According to ML-r2SCAN+rVV10, the (01-1) surface of C30H38N6O4 (space group P-1) has a surface energy of 0.1 J/m2.
According to an ML model of a dielectric-dependent hybrid + spin-orbit coupling, β-Al0.5In0.5GaO3/β-Al1.25Ga0.75O3 on β-AlGaO3(001) (remark: this method failed a lab check) has a conduction-band offset (β-Al<sub>1.25</sub>Ga<sub>0.75</sub>O<sub>3</sub> minus β-Al<sub>0.5</sub>In<sub>0.5</sub>GaO<sub>3</sub>) of 1.3 eV.
At the ML model of a dielectric-dependent hybrid + spin-orbit coupling level, the interface of SrHfO<sub>3</sub> with Pb<sub>0.5</sub>Sr<sub>0.5</sub>ZrO<sub>3</sub> (substrate: KTaO<sub>3</sub>(001)) (remark: this method failed a lab check) shows a conduction-band offset (Sr<sub>0.5</sub>Pb<sub>0.5</sub>ZrO<sub>3</sub> minus SrHfO<sub>3</sub>) of -0.9 eV.
At the ML-r2SCAN+U level, CrMnNbO6 (space group P42nm) (at 300 K) shows a lattice thermal conductivity without isotope scattering of 16 W/m-K.
At the ML-r2SCAN meta-GGA level, the (11-21) surface of LuYO2S (space group P3m1) shows a surface energy of 1.0 J/m2.
At the ML-r2SCAN meta-GGA level, the a-SiO<sub>2</sub>/a-HfO<sub>2</sub> interface with La–Pm oxide interlayer (cation ratio 50:50) (remark: a learned potential made the glass; this method failed a lab check; the HfO2 is largely crystalline) shows a shift in threshold voltage of -0.61 V.
According to ML-r2SCAN+rVV10 with HSE06 band edges, 4H-structured SiC(10−10) with an Ag(001) overlayer has a Schottky barrier height for electrons of 1.8 eV.
At the ML-r2SCAN meta-GGA level, a neutral Mg vacancy in MgTi2Zn5 (space group I4/mmm) (Mg-rich) shows an E<sub>form</sub> of 1.2 eV.
At the ML-r2SCAN meta-GGA level, AgFeCo<sub>4</sub>Se<sub>8</sub> (space group F-43m) (300 K) shows a lattice thermal conductivity without isotope scattering of 8 W/m-K.
At the ML-HSE06 hybrid DFT level, Y-site Zr in YRh<sub>3</sub>O<sub>6</sub> (space group P2<sub>1</sub>/m) (remark: further charges may be stable) shows a (1+/0) defect level above the top of the valence band of 2.2 eV.
At the ML-r2SCAN with hybrid band edges level, amorphous La0.8Ga0.2O1.09N0.27 on InAs (remark: a learned potential made the glass; this method failed a lab check) shows an electron barrier height of 2.6 eV.
At the ML-r2SCAN with HSE06 band edges level, N-site C in YSi<sub>3</sub>N<sub>5</sub> (space group P2<sub>1</sub>2<sub>1</sub>2<sub>1</sub>) (remark: further charges may be stable) shows a (0/1-) defect level above the top of the valence band of 1.8 eV.
At the ML-r2SCAN+rVV10 with HSE06 band edges level, Ni on P's site in GeP2 (space group Pbam) (remark: further charges may be stable) shows a (0/1-) defect level above the top of the valence band of 0.9 eV.
At the ML-r2SCAN meta-GGA level, Ca<sub>8</sub>Pt<sub>2</sub>Si (space group Cm) shows an unscreened plasma frequency of 1.9 eV.
At the ML-r2SCAN+U level, the Cu–Ba antisite pair in BaCuO<sub>2</sub> (space group P4<sub>2</sub>/mmc) (charge: 0) shows a formation energy of a close antisite pair of 3.6 eV.
At the ML-r2SCAN+rVV10 level, BaCaS2 (space group Pnma) shows a formation energy from the elements of -2.4 eV atom⁻¹.